Estimates for ideal, clean interfaces

Zn(10-10) deposited on PrHg(100)
functional: ML-predicted r2SCAN+rVV10
interfacial work of separation: 2.1 J/m2

TiN(100) deposited on CuAu3(100)
functional: ML-predicted r2SCAN+rVV10
interfacial work of separation: 1.7 J/m2

Ta2Se(001) deposited on HfSiS(001)
functional: ML-predicted r2SCAN+rVV10
interfacial work of separation: 0.6 J/m2

Cs2Se3(010) deposited on CoAl2O4(100)
functional: ML-predicted r2SCAN+rVV10
interfacial work of separation: 0.9 J/m2

La2BiO2(101) deposited on ThSiO4(100)
functional: ML-predicted r2SCAN+rVV10
remark: this method failed a lab check: work of separation
interfacial work of separation: 1.1 J/m2

YGa2(0001) deposited on LaPb3(100)
functional: ML-predicted r2SCAN+rVV10
interfacial work of separation: 2.2 J/m2

BaMg2P2(10-11) deposited on monoclinic HfO2(10-1)
functional: ML-predicted r2SCAN+rVV10
interfacial work of separation: 1.2 J/m2

MgB2(0001) deposited on hexagonal YSi2(10-11)
functional: ML-predicted r2SCAN+rVV10
interfacial work of separation: 3.1 J/m2

Zr(0001) on a SiO2(100) (rutile type) substrate
functional: ML-predicted r2SCAN+rVV10
remark: this method failed a lab check: a work of adhesion's change between two substrates
interfacial work of separation: 1.5 J/m2

InF3(01-12) deposited on SrCl2(111)
functional: ML-predicted r2SCAN+rVV10
interfacial work of separation: 0.8 J/m2

CsF(110) deposited on KZnF3(100)
functional: ML-predicted r2SCAN+rVV10
interfacial work of separation: 0.6 J/m2

Pm-3m CuAu3(110) on I4/mmm CaO2(001)
functional: ML-predicted r2SCAN+rVV10
remark: this method failed a lab check: work of separation
interfacial work of separation: 0.9 J/m2

HoS(100) deposited on Sb2AsS2(20-1)
functional: ML-predicted r2SCAN+rVV10
remark: this method failed a lab check: work of separation
interfacial work of separation: 1.1 J/m2

Pt(111) on a Hf-terminated aluminium diboride-structured HfB2(0001) substrate
functional: ML-predicted r2SCAN+rVV10
remark: this method has passed no lab check, and failed one on pairs that react
interfacial work of separation: 6.3 J/m2

Cu2ZnGeSe4(001) deposited on AgBr(100)
functional: ML-predicted r2SCAN+rVV10
interfacial work of separation: 0.6 J/m2

C2/m Sb2AsS2(20-1) on R-3 CaSnF6(01-12)
functional: ML-predicted r2SCAN+rVV10
interfacial work of separation: 0.3 J/m2